Learned estimates of DFT results for real and hypothetical materials (not first-principles results).

ML-r²SCAN+rVV10 run on bilayer ClO3F (remark: this method failed a lab check) finished: work of separation W_sep = 0.150 J m⁻²
ML-r²SCAN+rVV10 run on 2L-AlS (remark: this method failed a lab check) finished: work of separation W_sep = 0.225 J m⁻²
ML-r²SCAN+rVV10 run on 2L-PtAsS (remark: this method failed a lab check) finished: work of separation W_sep = 0.454 J m⁻²
ML-r²SCAN+rVV10 run on bilayer GeTeSe (remark: this method failed a lab check) finished: work of separation W_sep = 0.286 J m⁻²
ML-r²SCAN+rVV10 run on 2L-Ba₂MnO₂I₂ (remark: this method failed a lab check) finished: work of separation W_sep = 0.291 J m⁻²
ML-r²SCAN+rVV10 run on 2L-AuAgCl₄ (remark: this method failed a lab check) finished: work of separation W_sep = 0.233 J m⁻²
ML-r²SCAN+rVV10 run on bilayer InSb2S4Cl (remark: this method failed a lab check) finished: work of separation W_sep = 0.412 J m⁻²
ML-r²SCAN+rVV10 run on 2L-Ca(OH)₂ (remark: this method failed a lab check) finished: work of separation W_sep = 0.461 J m⁻²
ML-r²SCAN+rVV10 run on bilayer Mn3Te4 (remark: this method failed a lab check) finished: work of separation W_sep = 0.505 J m⁻²
ML-r²SCAN+rVV10 run on 2L-BaSnF₄ (remark: this method failed a lab check) finished: work of separation W_sep = 0.322 J m⁻²
ML-r²SCAN+rVV10 run on bilayer HfTeS4 (remark: this method failed a lab check) finished: work of separation W_sep = 0.256 J m⁻²
ML-r²SCAN+rVV10 run on 2L-NbWS₄ (remark: this method failed a lab check) finished: work of separation W_sep = 0.381 J m⁻²
ML-r²SCAN+rVV10 run on 2L-FeBr₃ (remark: this method failed a lab check) finished: work of separation W_sep = 0.202 J m⁻²
ML-r²SCAN+rVV10 run on 2L-Nb₂PdS₆ (remark: this method failed a lab check) finished: work of separation W_sep = 0.350 J m⁻²
ML-r²SCAN+rVV10 run on 2L-CaTiBr₆ (remark: this method failed a lab check) finished: work of separation W_sep = 0.209 J m⁻²
ML-r²SCAN+rVV10 run on bilayer TcO3Cl (remark: this method failed a lab check) finished: work of separation W_sep = 0.227 J m⁻²
ML-r²SCAN+rVV10 run on 2L-BiSe₂ (remark: this method failed a lab check) finished: work of separation W_sep = 0.338 J m⁻²
ML-r²SCAN+rVV10 run on 2L-Li₂TeO₃ (remark: this method failed a lab check) finished: work of separation W_sep = 0.274 J m⁻²
ML-r²SCAN+rVV10 run on 2L-TiNBr (remark: this method failed a lab check) finished: work of separation W_sep = 0.245 J m⁻²
ML-r²SCAN+rVV10 run on 2L-PdSe (remark: this method failed a lab check) finished: work of separation W_sep = 0.573 J m⁻²
ML-r²SCAN+rVV10 run on 2L-InOI (remark: this method failed a lab check) finished: work of separation W_sep = 0.227 J m⁻²
ML-r²SCAN+rVV10 run on 2L-NbGe₂Te₃ (remark: this method failed a lab check) finished: work of separation W_sep = 0.341 J m⁻²
ML-r²SCAN+rVV10 run on 2L-TaCoTe₂ (remark: this method failed a lab check) finished: work of separation W_sep = 0.372 J m⁻²
ML-r²SCAN+rVV10 run on 2L-InOBr (remark: this method failed a lab check) finished: work of separation W_sep = 0.214 J m⁻²
ML-r²SCAN+rVV10 run on bilayer Mg2Al2Te5 (remark: this method failed a lab check) finished: work of separation W_sep = 0.227 J m⁻²
ML-r²SCAN+rVV10 run on bilayer CrSe (remark: this method failed a lab check) finished: work of separation W_sep = 0.410 J m⁻²
ML-r²SCAN+rVV10 run on 2L-SbTe₂Cl₂ (remark: this method failed a lab check) finished: work of separation W_sep = 0.264 J m⁻²
ML-r²SCAN+rVV10 run on 2L-CrCo₂S₄ (remark: this method failed a lab check) finished: work of separation W_sep = 0.434 J m⁻²
ML-r²SCAN+rVV10 run on 2L-B₂S₂O₉ (remark: this method failed a lab check) finished: work of separation W_sep = 0.239 J m⁻²
ML-r²SCAN+rVV10 run on 2L-NiS₂Cl₂ (remark: this method failed a lab check) finished: work of separation W_sep = 0.238 J m⁻²
ML-r²SCAN+rVV10 run on 2L-TaNiTe₅ (remark: this method failed a lab check) finished: work of separation W_sep = 0.347 J m⁻²
ML-r²SCAN+rVV10 run on bilayer ZrTiSe4 (remark: this method failed a lab check) finished: work of separation W_sep = 0.310 J m⁻²